Estimates for ideal, clean interfaces

formula  theory  remark  W_sep [J m-2]
NdCuS2(001) [P21/c] on top of HfS2(0001) [P-3m1]  surrogate r2SCAN+rVV10  -  0.32
Ru2B3(10-12) [P63/mmc] on top of Pb(111) [Fm-3m]  surrogate r2SCAN+rVV10  -  2.2
P63/mmc Be(10-10) on Pnma NiSi(111)  surrogate r2SCAN+rVV10  -  3.34
MgAl2Se4(0001) [R-3m] on top of BeS(110) [F-43m]  surrogate r2SCAN+rVV10  -  0.22
Ni2Si(100)–Ga(010) interface  surrogate r2SCAN+rVV10  this method has passed no lab check, and failed one on pairs that react  2.71
I4/mcm V5Si3(100) on P42/mnm MnF2(110)  surrogate r2SCAN+rVV10  this method failed a lab check: work of separation  1.96
P42/n Nb3Si(100) on Pm-3n W(100)  surrogate r2SCAN+rVV10  -  5.74
P-3m1 ThCu2P2(0001) on P213 OsSi(100)  surrogate r2SCAN+rVV10  -  2.49
Y3Ge5(001) [Fdd2] on top of CoAsS(010) [Pca21]  surrogate r2SCAN+rVV10  this method failed a lab check: work of separation  1.36
Pt(100) [Fm-3m] on top of Fe3O4(100) [Fd-3m]  surrogate r2SCAN+rVV10  -  3.37
BaAg5(0001) [P6/mmm] on top of MoO2(100) [P21/c]  surrogate r2SCAN+rVV10  -  1.36
TiB2(10-11) [P6/mmm] on top of CuAlO2(01-12) [R-3m]  surrogate r2SCAN+rVV10  this method failed a lab check: work of separation  1.36
YSb(100) [Fm-3m] on top of BaGeO3(001) [P212121]  surrogate r2SCAN+rVV10  this method failed a lab check: work of separation  1
NbSe2(0001) [P63/mmc] on top of Mg2Ge(111) [Fm-3m]  surrogate r2SCAN+rVV10  this method failed a lab check: work of separation  0.99
NiSb(0001) [P63/mmc] on top of CaAg(001) [Cmcm]  surrogate r2SCAN+rVV10  -  2.38
PrH2(110) [Fm-3m] on top of Gd2O3(110) [Ia-3]  surrogate r2SCAN+rVV10  this method failed a lab check: work of separation  1.86
P6/mmm NbB2(10-11) on P212121 BaSiO3(001)  surrogate r2SCAN+rVV10  this method failed a lab check: work of separation  0.88
CoGa(111) [Pm-3m] on top of V3Sb(100) [Pm-3n]  surrogate r2SCAN+rVV10  -  4.7
Y3Ge5(011) [Fdd2] on top of Au(100) [Fm-3m]  surrogate r2SCAN+rVV10  -  2.32
AgInS2(110) [I-42d] on top of KHoS2(10-14) [R-3m]  surrogate r2SCAN+rVV10  -  0.65
P63/mmc ScTe(10-10) on Fm-3m Ir(100)  surrogate r2SCAN+rVV10  -  2.65
YAlO3(100) [Pnma] on top of CuBS2(101) [I-42d]  surrogate r2SCAN+rVV10  -  1.24
Pd2Si(0001) [P-62m] on top of ZrRu(100) [Pm-3m]  surrogate r2SCAN+rVV10  -  4.18
TmTl(111) [Pm-3m] on top of TiTc(100) [Pm-3m]  surrogate r2SCAN+rVV10  -  3.28